Estimated by a model fitted to DFT

Formula	Method	Work of separation [J/m²]
ZrTe2(0001) deposited on Tc(10-10)	ML-estimated r2SCAN+rVV10	1.61